# Approximate values from a learned model (not first-principles results)

ML-DFT-r2SCAN gives amorphous SiO2/HfO2 with a mixed-oxide dipole layer (50% Ce, 50% Li, 3.6×10¹⁴ cations/cm²) (remark: a learned potential made the glass; this method failed a lab check; the HfO2 is largely crystalline) a threshold shift of -0.726 V.
ML-DFT-r2SCAN gives amorphous SiO2/HfO2 with a mixed-oxide dipole layer (75% Po, 25% Ra) (remark: a learned potential made the glass; this method failed a lab check; the HfO2 is largely crystalline) a threshold shift of -1.104 V.